ML estimates for possibly hypothetical materials (not first-principles results):

1. monoclinic ZnCa₅O₆ (space group C2/m), (131) face, from the bulk band edges: ML-HSE06 IP 5.16 eV
2. Mg3Cu2 (space group P4/mbm): ML-r2SCAN formation energy -0.03 eV per atom